Properties predicted by machine learning for materials that may not exist (not calculations):

We ran ML-HSE06 + spin-orbit coupling on the gallium antimonide–In₀.₀₆₂₅Al₀.₁₈₇₅Ga₀.₇₅As₀.₈₁₂₅Sb₀.₁₈₇₅ heterointerface, coherently strained to (001)-oriented Si₀.₅Ge₀.₅ (remark: this method failed a lab check) and found that its conduction band offset (In₀.₀₆₂₅Al₀.₁₈₇₅Ga₀.₇₅As₀.₈₁₂₅Sb₀.₁₈₇₅ relative to GaSb) is -0.02 eV.

We ran ML-DFT-HSE06 on tellurium at the antimony position in KSb [P2₁/c] (remark: further charges may be stable) and found that its trap level Et − Ev (0/−) is 0.91 eV.

When SmTiF7 [P21] is calculated with ML-DFT-r2SCAN, the bulk modulus B0 is 47.2 GPa.

When Ac₄RuO [C2/m] is calculated with ML-r2SCAN+rVV10, the plasma frequency is 2.42 eV.

We ran ML-DFT-HSE06 on TlCoBaS₃ [P2₁/m] and found that its estimated energy band gap is 1.46 eV.

When melt-quenched amorphous Si-Ti-Al-O (cation ratio Si:Ti:Al = 83:14:3) is calculated with ML-DFT-r2SCAN (remark: a learned potential made the glass), the formation energy E_f is -2.95 eV atom⁻¹.

When a (110)-oriented surface of WCuB [Pnma] is calculated with ML-RPBE, the RPBE ΔE_ads(*N) is -1.07 eV.

When the interface between TaRu and diamond(111) is calculated with ML-r2SCAN with HSE06 band edges (remark: this method failed a lab check), the Schottky barrier Φn is 4.18 eV.

When P4/nmm SrTiN2(001) on Cmcm MgTi2O5(001) is calculated with ML-r2SCAN+rVV10 with HSE06 band edges, the valence band offset (SrTiN₂ relative to MgTi₂O₅) is 2.50 eV.

When the β-Ga₂O₃–β-AlGaO₃ heterointerface, coherently strained to (001)-oriented β-Al₀.₅In₀.₅GaO₃ is calculated with an ML model of a dielectric-dependent hybrid + spin-orbit coupling (remark: this method failed a lab check), the valence band offset (β-Ga₂O₃ relative to β-AlGaO₃) is 0.11 eV.

When yttrium at the germanium position in barium germanate [P2₁2₁2₁] is calculated with an ML model of the study of a defect (r2SCAN, against HSE06's band edges) (remark: further charges may be stable), the ΔHf of the defect at EF = E_VBM + Eg/2 in its most favorable growth limit is 2.14 eV.

We ran ML-HSE06 + spin-orbit coupling on the In₀.₁₂₅Al₀.₃₇₅Ga₀.₅P–In₀.₁₈₇₅Ga₀.₈₁₂₅As₀.₆₂₅P₀.₃₇₅ heterointerface, coherently strained to (110)-oriented GaP (remark: this method failed a lab check) and found that its conduction band offset (In₀.₁₈₇₅Ga₀.₈₁₂₅As₀.₆₂₅P₀.₃₇₅ relative to In₀.₁₂₅Al₀.₃₇₅Ga₀.₅P) is -0.01 eV.